# Values estimated by a neural network for known or invented materials (not simulated directly)

Calculations on SrZr(SO4)3 (Fm-3m) with ML-r²SCAN yield a specific heat c_v at 298 K of 0.601 kJ/(kg K).
With ML-r2SCAN+SOC, we obtain for Ba₂LaO₈Sc₂Sm (P2₁/c, #14) a magnitude of the valence-band spin splitting of 0.00 meV.
With ML-r²SCAN, we obtain for B₇Mn₁₂V₂ (P6̄, #174) a transport spin polarization P_t of 6 %.
Calculations on BaF₁₀Si₂ (C2/c, #15) with ML-r²SCAN yield a mean phonon frequency of 377 cm⁻¹.
With ML-r²SCAN, we obtain for Al₂AuZr (P4/mmm, #123) a volume-normalised absorption cross-section of a small spherical particle in water over 700–1350 nm of 6.83 μm²/μm³.
With ML-r²SCAN, we obtain for Y5AgZn4 (P4/mmm) a volume-normalised absorption cross-section of a small spherical particle in water over 700–1350 nm of 7.04 μm²/μm³.
With ML-r2SCAN+rVV10, we obtain for amorphous Nb49Ta25Mg20N6 oxide (remark: a learned potential made the glass) an avg. CN of cations of 5.47.
Calculations on Rb₂Se₂ (Pbam, #55) with ML-r2SCAN and r2SCAN+rVV10 yield an electronic contribution to the polarizability of 13.3 Å³ per formula unit.
With ML-r2SCAN shifted to the HSE06 gap, we obtain for CaCd₃F₈ (Cmme, #67) an Abbe no. of 73.
With ML-r²SCAN, we obtain for GePt₁₀Rh₆Sn₇ (P4/mmm, #123) a magnetic moment per atom of 0.000 μB per atom.
Calculations on Cu2OCl2 (Fddd) with ML-r²SCAN yield a FM stabilisation energy against the most favourable competing order of -17 meV per magnetic atom.
Calculations on PSbU (P4/nmm, #129) with ML-r²SCAN yield a bulk modulus under hydrostatic loading of 75 GPa.